crystal & space group & case & functional & remark & result \\
\hline
Li4Zn5O10 & P-1, #2 & neutral O vacancy, O-rich chemical potentials & ML-r2SCAN+U & - & E_form 0.2 eV \\
Ag(001) on a BeO(10−10) substrate & - & - & ML-r2SCAN+rVV10 with HSE06 band edges & - & electron injection barrier 5.1 eV \\
Ta51N42H7 glass (at.%, density 2.894 g/cm³) & - & - & ML-r2SCAN+rVV10 & a learned potential made the glass & formation energy -0.6 eV atom⁻¹ \\
Ba5Sr3MgSb6P2 & P-62m & - & ML-r2SCAN+rVV10 & - & heat of formation -1.2 eV atom⁻¹ \\
Be(0001) on a C-ended WC(0001) substrate & - & - & ML-r2SCAN+rVV10 & this method failed a lab check & separation work 5.5 J/m^2 \\
C54Si46 glass (density 2.417 g/cm³) & - & - & ML-r2SCAN+rVV10 & a learned potential made the glass & Young's modulus of elasticity 213 GPa \\
alpha-neodymium metaborate & - & O on the B site & ML-r2SCAN with HSE06 band edges & further charges may be stable; 4f levels left out & (+1/0) defect level above the top of the valence band 1.6 eV \\
LaRu2 & Fd-3m, #227 & - & ML-r2SCAN meta-GGA & - & intraband plasma frequency 4.0 eV \\